This document contains no calculations or measurements, only machine-learned estimates of what each named method would give. Some random noise has been added.

We consider the TiSi (FeB type)/Ge(110) interface with substitutional Sn on the Ge site (remark: an idealized interface), for which the estimated r2SCAN segregation energy per dopant atom is about -0.2 eV.
The binding energy (separated minus paired, all defects neutral) that estimated HSE06 assigns to the nearest-neighbour configuration of a single O atom replacing As and the Pt_i defect in InGaAs2 is about 1.2 eV.
Applied to B-ended aluminium diboride-type NbB2(0001) coated with Au(001), with 1.0e15 atoms/cm² of S at the boundary (remark: not checked against measurements), estimated r2SCAN gives the interfacial work of separation as 0.2 J/m2.
Here the relaxed separation work (lower of the values for leaving the impurity on the film or on the substrate) for a film of Fe(110) on rock salt-type CaO(001) with an amount of F equivalent to 2/3 ML at the interface (remark: not checked against measurements) is given by estimated r2SCAN as about 0.5 J/m2.
Going by estimated HSE06, the binding energy (neutral pair relative to its separate neutral parts, positive if bound) for a single W interstitial and a single Ta interstitial in adjacent positions in the germanium lattice should be 1.43 eV.
We report the estimated HSE06 total association energy (energy released when the vacancy and all dopants come together, all species neutral) for the Al3ZnV complex in Si (Fd-3m) as 5.1 eV.
If you need the neutral-state binding energy for a single Co atom replacing Si with the Pt interstitial as its nearest neighbour in silicon, estimated HSE06 gives 1.93 eV.
In estimated HSE06, the binding energy (separated minus paired, all defects neutral) associated with the nearest-neighbour pair of substitutional Si on the Ge site and interstitial Fe in germanium is 0.6 eV.
Estimated r2SCAN segregation energy (best interface site versus semiconductor bulk, negative values favour pile-up) for amorphous Al0.9Mg0.1O1.45 on SiGe(001) with an extra H atom between lattice sites at the interface (remark: an idealized interface; a learned potential made the glass): -1.35 eV.
For the B_i defect at an interface site in the Sr5Si3 (relaxed from COD 8101453)/SiGe(001) stack (remark: an idealized interface), estimated r2SCAN gives the interface segregation energy (referenced to the dopant inside the semiconductor, negative if the best interface site attracts it) as -2.1 eV.
In estimated r2SCAN+rVV10, the relaxed work of adhesion associated with the interface between Ag(111) and Zr-ended ZrB2(0001) (aluminium diboride structure) containing 3.3 N atoms per square nanometre (remark: this method has passed no lab check, and failed one on pairs that react) is about 2.3 J/m2.
